Q: What does ML-r2SCAN give for CuPd2Ca2 (Immm, #71)?
A: The plasma frequency along the direction where it is lowest is 3.99 eV.

Task: estimate the ML-r2SCAN result for AlTa3N (Cmcm, #63).
Answer: plasma frequency along the direction where it is lowest 3.01 eV